Machine-learning estimates for materials that may not exist.

Crystal, Space group, System, Theory, Isotopically pure lattice thermal conductivity [W/(m·K)]
TiSn3Ge4F18, C2/c, absolute temperature 300 K, ML-DFT (r2SCAN), 0.7